Learned estimates of DFT results for real and hypothetical materials

With ML-HSE06 on a learned potential's paths, we obtain for V_Ca migration in cubic quicklime (Fm-3m, No. 225) (ion charge: 2, path: the easiest) a migration energy ΔEm of 1.98 eV.
Calculations on a film of Ta(110) on Mo2C(111) with ML-r2SCAN+rVV10 (remark: this method failed a lab check) yield a work of separation W_sep of 4.55 J m⁻².